Machine-learning estimates, not calculations

Cr(110)/rhenium diboride-structured ReB₂(112̄0) interface; ML-r2SCAN+rVV10 (remark: this method has passed no lab check, and failed one on pairs that react); reversible work per unit area to separate the interface into two free surfaces: 4.9 J m-2
P42/mnm IrO2(100) on R-3m NaRhO2(10-14); ML-r2SCAN+rVV10 (remark: this method failed a lab check: work of separation); work per unit area to separate the interface into two free surfaces: 1.9 J m-2